Values estimated by a neural network (not first-principles results)

According to ML-DFT-r2SCAN, K6B2Pt3C22S18N2 (C2) has an elastic constant (C12) of 11 GPa.
According to ML-DFT-r2SCAN, Pd9Ir3Ga2V2 (P4/mmm) has a lowest plasma frequency of 2.25 eV.